Crystal & Symmetry & Theory & Remark & Result \\
\hline
Si8C8H3 (0 1 1) & Cccm & ML-DFT (r2SCAN) & - & ionization energy 5.13 eV \\
GaMg31O64 & C2 & ML-hybrid DFT (HSE06) & - & estimated band gap 3.03 eV \\
BL GeTe2 & - & ML-r²SCAN+rVV10 & this method failed a lab check & work of separation 0.334 J/m² \\
Cu(001) on Al-ended AlB2(0001) (aluminium diboride structure) & - & ML-r²SCAN+rVV10 & this method failed a lab check & work of separation 3.20 J/m² \\